According to ML-r2SCAN + SOC, Ra2LaPaO6 (space group Fm-3m) has a valence-band spin-splitting coefficient α of 0.000 eV Å.
According to ML-r2SCAN+rVV10 with HSE06 band edges, Ca3SnO (110) on top of ZrOS (110) has a conduction band offset ΔE_c (positive if lower in ZrOS) of 0.2 eV.